Estimates from a network trained on simulations for possibly hypothetical materials.

| Formula | Space group | System | Theory | Remark | Result |
|---|---|---|---|---|---|
| spinel Zn2SiO4 (100) | - | - | an ML model of the study of adsorption in HSE06 (starting from r2SCAN's structures) | - | adsorption energy of OH by HSE06 1.5 eV |
| Bi | C2/m | dilute Ba solute | ML-r2SCAN+rVV10 | - | heat of solution from its element -1.8 eV |
| Na2CaUS2O4 | P-3m1 | - | ML-r2SCAN+rVV10 | - | mean electron effective mass 7 m_e |
| C11H9CdN7O4 | P-1, triclinic | - | ML-HSE | - | predicted band gap 4.0 eV |
| CuCr3Se5 (100) | Pna21, orthorhombic | - | ML-r²SCAN | - | work function 5.4 eV |
| O14H9BrN2 | C2, monoclinic | - | ML-r2SCAN+rVV10 | - | hole mass 30 m_e |
| a-S45Se30Ge22Si3 | - | - | ML-r2SCAN+rVV10 | a learned potential made the glass | density 3.1 g/cm³ |
| AlGaSb2(001) with a RhSi overlayer | - | - | ML-r²SCAN | - | interface energy 0.8 J/m² |
| BaLaLiTe3 | Pnma, orthorhombic | - | ML-r2SCAN and r2SCAN+rVV10 | - | electronic permittivity 6.7 |
| TbZrAsRu2O5 | P4/nmm, tetragonal | As–Ru antisite pair, charge: 0 | ML-r²SCAN | - | energy to exchange two nearby atoms 3.8 eV |
| YHfTaB6 (10-15) | P6mm, hexagonal | - | ML-r²SCAN | - | work function 3.7 eV |
| Ta3Zn3IrRh2 | C2/m, monoclinic | - | ML-r²SCAN | - | plasma frequency 3.1 eV |